{"compound": "MgCO3", "space_group": "Pnma", "system": "Mg migration by the vacancy mechanism, charge: 2, path: the easiest", "method": "ML-r2SCAN on a learned potential's paths", "migration barrier [eV]": 1.6}
{"compound": "ordered Cs2Ga0.5Al0.5SbTe", "space_group": "C2", "system": "aluminum diffusing interstitially, ion charge: 2, path: the easiest", "method": "ML-r2SCAN on a learned potential's paths", "migration barrier [eV]": 0.5}
{"compound": "Tl2Sc4O7", "space_group": "C2/m", "system": "V_O migration, ion charge: -2, path: the easiest", "method": "ML-HSE06 on a learned potential's paths", "migration barrier [eV]": 0.7}
{"compound": "Sr8PdGa2", "space_group": "C2/m", "system": "V_Sr migration, path: the easiest", "method": "ML-r2SCAN+rVV10 on a learned potential's paths", "migration barrier [eV]": 0.4}
{"compound": "Pb3Ga3Ge2CoO14", "space_group": "P321", "system": "Pb migration by the interstitial mechanism, charge: 2, path: the easiest", "method": "ML-HSE06 on a learned potential's paths", "migration barrier [eV]": 0.4}
{"compound": "Ga2Ti3O7", "space_group": "P21/m", "system": "V_O migration, ion charge: -2, path: the easiest", "method": "ML-r2SCAN+U on a learned potential's paths", "migration barrier [eV]": 0.7}
{"compound": "strontium metavanadate (SrV2O6)", "space_group": "C2/m", "system": "v_Sr migration, ion charge: 2, path: the easiest", "method": "ML-r2SCAN on a learned potential's paths", "migration barrier [eV]": 1.3}
{"compound": "LiVSi2O6", "space_group": "C2/c", "system": "Li migration by the interstitial mechanism, charge: 1, path: the easiest", "method": "ML-HSE06 on a learned potential's paths", "migration barrier [eV]": 0.6}
{"compound": "CuBi", "space_group": "Pnma", "system": "Bi migration by the interstitial mechanism, path: the easiest", "method": "ML-r2SCAN on a learned potential's paths", "migration barrier [eV]": 0.1}
{"compound": "SrCrCu3Ni6C7", "space_group": "Immm", "system": "carbon diffusing interstitially, path: the easiest", "method": "ML-r2SCAN on a learned potential's paths", "migration barrier [eV]": 1.2}
{"compound": "AcVO4", "space_group": "I41/amd", "system": "Ac migration by the interstitial mechanism, charge: 3, path: the easiest", "method": "ML-r2SCAN on a learned potential's paths", "migration barrier [eV]": 0.3}
{"compound": "ordered In0.5Al0.5P", "space_group": "P-4m2", "system": "V_Al migration, ion charge: 3, path: the easiest", "method": "ML-r2SCAN+rVV10 on a learned potential's paths", "migration barrier [eV]": 2.1}
{"compound": "ordered GaSb0.5As0.5", "space_group": "P-4m2", "system": "gallium diffusing interstitially, path: the easiest", "method": "ML-r2SCAN+rVV10 on a learned potential's paths", "migration barrier [eV]": 0.6}
{"compound": "Ba3As2Ge4", "space_group": "C2/m", "system": "germanium diffusing interstitially, path: the easiest", "method": "ML-r2SCAN on a learned potential's paths", "migration barrier [eV]": 0.4}
{"compound": "AgMg2AlS4", "space_group": "I-42m", "system": "V_Ag migration, ion charge: 1, path: the easiest", "method": "ML-r2SCAN+rVV10 on a learned potential's paths", "migration barrier [eV]": 1.3}
{"compound": "SrLa2In3", "space_group": "P4/mmm", "system": "strontium diffusing interstitially, path: the easiest", "method": "ML-r2SCAN on a learned potential's paths", "migration barrier [eV]": 0.4}
{"compound": "PrY3S6", "space_group": "P21/m", "system": "V_Y migration, ion charge: 2, path: the easiest", "method": "ML-r2SCAN on a learned potential's paths", "migration barrier [eV]": 1.5}
{"compound": "Ba6Sc2Sb3RhO18", "space_group": "P1", "system": "barium diffusing interstitially, ion charge: 2, path: the easiest", "method": "ML-r2SCAN on a learned potential's paths", "migration barrier [eV]": 0.6}
{"compound": "CaTa4O11", "space_group": "P6322", "system": "Ca migration by the interstitial mechanism, charge: 2, path: the easiest", "method": "ML-HSE06 on a learned potential's paths", "migration barrier [eV]": 1.7}
{"compound": "tungsten dinitride (WN2)", "space_group": "P63/mmc", "system": "nitrogen diffusing interstitially, ion charge: 2, path: the easiest", "method": "ML-HSE06 on a learned potential's paths", "migration barrier [eV]": 1.2}
{"compound": "TiMo16W7S48", "space_group": "R-3m", "system": "W migration by the interstitial mechanism, charge: 2, path: the easiest", "method": "ML-r2SCAN on a learned potential's paths", "migration barrier [eV]": 1.4}
{"compound": "V2OCl4", "space_group": "P-1", "system": "v_Cl migration, ion charge: 1, path: the easiest", "method": "ML-HSE06 on a learned potential's paths", "migration barrier [eV]": 0.7}
{"compound": "Ba2La2O5", "space_group": "C2/m", "system": "V_Ba migration, ion charge: 2, path: the easiest", "method": "ML-r2SCAN+rVV10 on a learned potential's paths", "migration barrier [eV]": 1.0}
{"compound": "WNi2", "space_group": "P63/mmc", "system": "V_Ni migration, path: the easiest", "method": "ML-r2SCAN on a learned potential's paths", "migration barrier [eV]": 1.2}